Approximate values from a learned model for possibly hypothetical materials (not first-principles results)

ML-DFT (r2SCAN) gives orthorhombic BaLiScS3 [Cmcm, No. 63] a valence-band hole effective mass of 0.8 mₑ.
ML-r2SCAN+rVV10 predicts that monoclinic Rb4Sn2GeTe4Se5 [C2/m, No. 12] has a valence-band hole effective mass of 1.7 mₑ.
ML-r2SCAN+rVV10 predicts that LaAl2Tl3HgCl14 [P4/mmm] has a valence-band hole effective mass of 2.2 mₑ.
ML-DFT (r2SCAN) predicts that Na2Ag2US4 [C2/m] has a valence-band hole effective mass of 2.3 mₑ.